Machine-learning estimates, not calculations

{"compound": "wurtzite AlN", "space_group": "P6_3mc", "system": "pair made of Ca incorporated on the Al sublattice and a N antisite on the Al site (CaAl–NAl)", "method": "ML-predicted HSE06", "remark": "shallow levels aren't counted", "transition level above valence band (-2/-3) [eV]": 4.25}
{"compound": "cubic GaAs", "system": "pair made of Mn incorporated on the Ga sublattice and a Cu interstitial defect (Mn_Ga–Cu_i)", "method": "surrogate HSE06", "remark": "shallow levels aren't counted", "transition level above valence band (+1/0) [eV]": 0.12}
{"compound": "C-type Sc2O3", "system": "pair made of Nb incorporated on the Sc sublattice and a Mn interstitial defect (Nb_Sc–Mn_i)", "method": "ML-estimated HSE06", "remark": "shallow levels aren't counted", "transition level above valence band (+5/+4) [eV]": 1.43}
{"compound": "rutile SnO2", "system": "pair made of Fe incorporated on the Sn sublattice and a vacancy on the Sn sublattice (FeSn–VSn)", "method": "ML-HSE06", "remark": "shallow levels aren't counted", "transition level above valence band (-1/-3) [eV]": 2.28}
{"compound": "HfSiO4", "space_group": "I41/amd", "system": "Te on O's site next to Ti on Hf's site", "method": "ML-HSE06", "remark": "shallow levels aren't counted", "transition level above valence band (+2/0) [eV]": 1.9}
{"compound": "monoclinic ZrO2", "space_group": "P21/c", "system": "Sr on Zr's site next to interstitial Mn", "method": "estimated HSE06", "remark": "shallow levels aren't counted", "transition level above valence band (+2/+1) [eV]": 1.74}
{"compound": "sapphire (Al2O3)", "system": "pair made of C incorporated on the Al sublattice and Li incorporated on the Al sublattice (CAl–LiAl)", "method": "ML-estimated HSE06", "remark": "shallow levels aren't counted", "transition level above valence band (+1/0) [eV]": 1.21}
{"compound": "β-Ga2O3", "space_group": "C2/m", "system": "pair made of Ge incorporated on the Ga sublattice and a vanadium interstitial defect", "method": "ML-HSE06", "remark": "shallow levels aren't counted", "transition level above valence band (+4/+3) [eV]": 1.67}
{"compound": "periclase (MgO)", "system": "pair made of C incorporated on the O sublattice and a vacancy on the O sublattice (CO–VO)", "method": "ML-predicted HSE06", "remark": "shallow levels aren't counted", "transition level above valence band (+4/+2) [eV]": 1.58}
{"compound": "InGaZnO4", "space_group": "P2/m", "system": "Ti on Zn's site next to interstitial N, an ordered alloy", "method": "ML-estimated HSE06", "remark": "shallow levels aren't counted", "transition level above valence band (+3/+2) [eV]": 0.87}
{"compound": "HfO2", "space_group": "Pca21", "system": "Mg on Hf's site next to Mo on Hf's site", "method": "surrogate HSE06", "remark": "shallow levels aren't counted", "transition level above valence band (+2/0) [eV]": 0.89}
{"compound": "2H-MoS2", "space_group": "P6_3/mmc", "system": "pair made of As incorporated on the S sublattice and Na incorporated on the Mo sublattice (AsS–NaMo)", "method": "ML-estimated HSE06", "remark": "shallow levels aren't counted", "transition level above valence band (-1/-2) [eV]": 0.87}